| Formula | Space group | System | Method | Energy of formation [eV] |
|---|---|---|---|---|
| hexagonal MgSe3V2 | P63/mcm | neutral vacancy on the Se sublattice, at the Se-rich extreme | ML-r2SCAN meta-GGA | 4.2 |